Machine-learning estimates, not calculations

Calculations on niobium arsenide (001) [I4₁md]/vanadium dihydride (111) [Fm-3m] with ML-predicted r2SCAN+rVV10 yield an interfacial work of separation of 3.1 J m-2.
Calculations on I-42m V3S(110) on F-43m SiC(100) with ML-predicted r2SCAN+rVV10 (remark: this method failed a lab check: work of separation) yield an interfacial work of separation of 4.8 J m-2.
Calculations on Nb₃Au (110) [Pm-3n]/cesium lead bromide (110) [Pm-3m] with ML-predicted r2SCAN+rVV10 (remark: this method failed a lab check: work of separation) yield an interfacial work of separation of 1.6 J m-2.
With ML-predicted r2SCAN+rVV10, we obtain for TlAgTe (100) [Pnma]/Sr₃P₂O₈ (0001) [R-3m] an interfacial work of separation of 0.4 J m-2.
With ML-predicted r2SCAN+rVV10, we obtain for P63/m Nb3S4(10-10) on I4/mmm TiH2(101) an interfacial work of separation of 1.4 J m-2.
With ML-predicted r2SCAN+rVV10, we obtain for lanthanum (0001) [P6₃/mmc]/osmium (0001) [P6₃/mmc] an interfacial work of separation of 3.7 J m-2.
With ML-predicted r2SCAN+rVV10, we obtain for indium (101) [I4/mmm]/hafnium (10-10) [P6₃/mmc] an interfacial work of separation of 2.6 J m-2.
Calculations on NbIr (100) [P4/mmm]/thulium (10-11) [P6₃/mmc] with ML-predicted r2SCAN+rVV10 yield an interfacial work of separation of 4.4 J m-2.
Calculations on TbZn (100) [Pm-3m]/sodium magnesium fluoride (010) [Pnma] with ML-predicted r2SCAN+rVV10 (remark: this method failed a lab check: work of separation) yield an interfacial work of separation of 0.9 J m-2.
Calculations on lanthanum (100) [Fm-3m]/sodium telluride (111) [Fm-3m] with ML-predicted r2SCAN+rVV10 (remark: this method failed a lab check: work of separation) yield an interfacial work of separation of 0.5 J m-2.
Calculations on the Si-terminated ruthenium monosilicide (111)/nickel (001) interface with ML-predicted r2SCAN+rVV10 (remark: this method has passed no lab check, and failed one on pairs that react) yield an interfacial work of separation of 4.2 J m-2.
Calculations on the hafnium monosilicide (111)/strontium (111) interface with ML-predicted r2SCAN+rVV10 (remark: this method has passed no lab check, and failed one on pairs that react) yield an interfacial work of separation of 1.6 J m-2.
With ML-predicted r2SCAN+rVV10, we obtain for I41/amd Mo2N(101) on P63/mmc Ti3AlC2(0001) an interfacial work of separation of 4.3 J m-2.
With ML-predicted r2SCAN+rVV10, we obtain for Nb₆C₅ (110) [C2/m]/Ir₄Si₅ (100) [P2₁/m] an interfacial work of separation of 3.2 J m-2.
Calculations on praseodymium hexaboride (111) [Pm-3m]/YAg (111) [Pm-3m] with ML-predicted r2SCAN+rVV10 yield an interfacial work of separation of 2.1 J m-2.
Calculations on gold(I) iodide (001) [P4₂/ncm]/InGaO₃ (11-20) [P6₃/mmc] with ML-predicted r2SCAN+rVV10 yield an interfacial work of separation of 0.4 J m-2.
Calculations on iron (100) [Im-3m]/tin(IV) fluoride (001) [I4/mmm] with ML-predicted r2SCAN+rVV10 (remark: this method failed a lab check: work of separation) yield an interfacial work of separation of 0.5 J m-2.
With ML-predicted r2SCAN+rVV10, we obtain for Pm-3m Mg3NF3(100) on F-43m ZnTe(100) an interfacial work of separation of 0.9 J m-2.
Calculations on Co₂AlSi₂ (01-11) [P-3m1]/iridium triphosphide (100) [Im-3] with ML-predicted r2SCAN+rVV10 (remark: this method failed a lab check: work of separation) yield an interfacial work of separation of 2.1 J m-2.
Calculations on titanium monosilicide (001) [Pnma]/PtSn₂ (110) [Fm-3m] with ML-predicted r2SCAN+rVV10 yield an interfacial work of separation of 1.8 J m-2.
Calculations on argon (100) [Fm-3m]/Y₃TaO₇ (010) [C222₁] with ML-predicted r2SCAN+rVV10 yield an interfacial work of separation of 0.2 J m-2.
Calculations on Nb₆C₅ (021) [C2/m]/barium metasilicate (001) [P2₁2₁2₁] with ML-predicted r2SCAN+rVV10 (remark: this method failed a lab check: work of separation) yield an interfacial work of separation of 1.6 J m-2.
Calculations on Fm-3m MgS(100) on P63/mmc MnTe(10-12) with ML-predicted r2SCAN+rVV10 yield an interfacial work of separation of 0.4 J m-2.
With ML-predicted r2SCAN+rVV10, we obtain for YPd₃ (111) [Pm-3m]/bismuth (01-12) [R-3m] an interfacial work of separation of 1.9 J m-2.